These notes report only estimates from a machine-learned model of what the named methods would give, not calculations or measurements. Some random noise has been added.

Here the relaxed work of separation (impurity left on the energetically preferred surface) for the interface between Cr(110) and NbN(001) containing Mn at an areal density of 1.7 nm^-2 (remark: not checked against measurements) is given by ML-r²SCAN as 2.8 J m-2.
System: a layer of Sc(0001) on a substrate of TiSi-ended Ti5Si3(0001) with 1.0e15 Al atoms per square centimetre sandwiched between them (remark: this method has passed no lab check, and failed one on pairs that react); functional: ML-r2SCAN+rVV10; work of separation (relaxed separated slabs minus the joined interface, per unit area, with the impurity on its preferred side): 2.9 J m-2.
[ML-HSE] The E_bind for neutral pair from neutral constituents (energy cost of separating the pair) for Mg on Ti's site next to interstitial N in tetragonal SrTiO3 (I4/mcm) is 0.42 eV.
System: a vacancy of Ca next to interstitial B in CaF2 (Fm-3m); functional: ML-HSE; complex binding energy (isolated defects minus complex) for neutral pair from neutral constituents: about 11.8 eV.
Next is interstitial Au at the interface between ZrSi2 and Si(110) (remark: an idealized interface), where ML-r²SCAN puts the segregation energy (energy change on moving the dopant from inside the semiconductor to its most stable interface site) at about -3.0 eV.
In the case of the a-PrYO3/Ge(001) interface with the Hf_i defect (remark: an idealized interface; a learned potential made the glass), the interfacial dopant segregation energy from ML-r²SCAN is -4.33 eV.
Within the ML-r²SCAN approximation, the segregation energy per dopant atom for Bi at a site normally held by Si sitting between the Gd film and the Si(001) surface (remark: an idealized interface) takes the value -2.56 eV.
Here the binding energy (neutral defects, isolated defects minus complex) for Ti$_\text{i}$–Na$_\text{i}$ in beta-gallium oxide (C2/m) is given by ML-HSE as -0.4 eV.
